Estimates for ideal, clean interfaces

ML-estimated r2SCAN+rVV10 predicts that I4/mmm Mn2Au(001)/P63/mcm Zr5Si3(10-10) has a work of separation of 3.24 J/m².
ML-estimated r2SCAN+rVV10 predicts that I4/mmm Pt2Si(112)/F-43m GaP(100) (remark: this method failed a lab check: work of separation) has a work of separation of 1.89 J/m².
ML-estimated r2SCAN+rVV10 gives I4/mcm W2B(001) on Cmcm Pd3Te2(010) a work of separation of 3.86 J/m².
ML-estimated r2SCAN+rVV10 predicts that P42/nmc Nb4O5(100)/Fm-3m Ag(111) has a work of separation of 1.95 J/m².
ML-estimated r2SCAN+rVV10 gives P4/mmm MnPt(001)/Fm-3m SrS(100) (remark: this method failed a lab check: work of separation) a work of separation of 1.02 J/m².
ML-estimated r2SCAN+rVV10 gives Pn-3m Cu2O(110)/Pnma Sr3SiO(100) a work of separation of 2.46 J/m².
ML-estimated r2SCAN+rVV10 gives Im-3m Li(100)/I4/mcm CuAl2(101) a work of separation of 1.75 J/m².
ML-estimated r2SCAN+rVV10 predicts that I4/mcm KN3(112) on P63/mmc WSe2(0001) has a work of separation of 0.27 J/m².